These calculated values have been blurred a little, so none is exact.

We consider N on O's site next to interstitial Li in monoclinic HfO2 (P21/c), for which the approximate PBE0 (+2/0) level relative to the valence band maximum is 1.87 eV.
With exchange and correlation described by approximate r²SCAN, the (+1/−1) level relative to the valence band maximum for the Hf_Si-Liᵢ complex in low quartz (SiO₂) (remark: the host may rearrange around Hf_Si–Li_i(-1)) is 5.76 eV.
This section concerns C on O's site next to Zr on Ga's site in beta-Ga2O3 (C2/m) (remark: C_O–Zr_Ga(+4) has rearranged away from the named sites; C_O–Zr_Ga(+4) may not be converged), whose (+4/+1) level relative to the valence band maximum in approximate r²SCAN is about 1.08 eV.
When the Sb_Sn-Zn_Sn complex in rutile SnO₂ (P4₂/mnm) is treated with approximate PBE0, the (+2/+1) level relative to the valence band maximum is 0.32 eV.
In approximate r²SCAN, the (−1/−4) level relative to the valence band maximum associated with the V_Zr defect in monoclinic ZrO₂ (remark: the host may rearrange around v_Zr(-1); v_Zr can rearrange into a lower defect) is about 1.33 eV.
Our approximate r²SCAN estimate of the (−1/−2) level relative to the valence band maximum for the As_Ge-V_Ge complex in diamond-cubic Ge is about 0.6 eV.
For Ga on Zn's site next to N on O's site in wurtzite ZnO (P63mc), the approximate PBE0 (+1/0) level relative to the valence band maximum is 0.8 eV.
The predicted (−1/−2) level relative to the valence band maximum for the Ca_Ga-Mg_Ga complex in wurtzite GaN (P6₃mc), using approximate HSE, is 2.0 eV.
In approximate PBE0, the (+4/+1) level relative to the valence band maximum associated with N on O's site next to interstitial Li in wurtzite ZnO (P63mc) (remark: N_O–Li_i(+4) may not be converged) is about 1.26 eV.
The entry for the Te_As-Hᵢ complex in cubic AlAs (remark: Te_As–H_i(+2) is lower with its parts further apart) records the approximate HSE (+2/0) level relative to the valence band maximum as 0.48 eV.
The approximate HSE data give the (0/−2) level relative to the valence band maximum for Mg on Sc's site next to interstitial H in cubic Sc2O3 (Ia-3) as about 4.58 eV.
Based on approximate r²SCAN, the (0/−1) level relative to the valence band maximum for the F_O-Fᵢ complex in monoclinic ZrO₂ (P2₁/c) (remark: F_O–F_i can rearrange into a lower defect) is estimated at about 4.2 eV.
In the approximate PBE0 description of the Lu_Hf-Cuᵢ complex in monoclinic HfO₂, the (0/−2) level relative to the valence band maximum is about 5.2 eV.
